Approximate values from a learned model for possibly hypothetical materials.

germanium indium gallium zirconium oxide glass (Ge0.34In0.31Ga0.25Zr0.1O1.72)
functional: ML-r²SCAN+rVV10
remark: a learned potential made the glass
ρ: 5.48 g/cm³

amorphous Ge34Sb9Se32Te25
functional: ML-r²SCAN+rVV10
remark: a learned potential made the glass
ρ: 5.10 g/cm³

amorphous Sn78Ga22 oxide
functional: ML-r²SCAN+rVV10
remark: a learned potential made the glass
ρ: 6.37 g/cm³

Si21.9Ti16.5O30.8N30.8 glass
functional: ML-r²SCAN+rVV10
remark: a learned potential made the glass
ρ: 3.32 g/cm³

amorphous Si73Cu15Ti12 oxide
functional: ML-r²SCAN+rVV10
remark: a learned potential made the glass
ρ: 2.61 g/cm³

Se-Ag-S-In glass (25 at.% Ag, 10 at.% S and 9 at.% In, balance Se)
functional: ML-r²SCAN+rVV10
remark: a learned potential made the glass
ρ: 5.84 g/cm³

amorphous B57Si43 oxynitride with 9% N
functional: ML-r²SCAN+rVV10
remark: a learned potential made the glass
ρ: 2.05 g/cm³

zinc tin germanium oxide glass (Zn0.54Sn0.36Ge0.1O1.46)
functional: ML-r²SCAN+rVV10
remark: a learned potential made the glass
ρ: 5.96 g/cm³

zirconium lanthanum silicon oxide glass (Zr0.65La0.2Si0.15O1.9)
functional: ML-r²SCAN+rVV10
remark: a learned potential made the glass
ρ: 5.25 g/cm³

Ta28.7Al6.3O32.5N32.5 glass
functional: ML-r²SCAN+rVV10
remark: a learned potential made the glass
ρ: 8.29 g/cm³

aluminum zinc boron tantalum oxide glass (Al0.35Zn0.31B0.25Ta0.09O1.435)
functional: ML-r²SCAN+rVV10
remark: a learned potential made the glass
ρ: 4.28 g/cm³

Se3S2 glass
functional: ML-r²SCAN+rVV10
remark: a learned potential made the glass
ρ: 3.35 g/cm³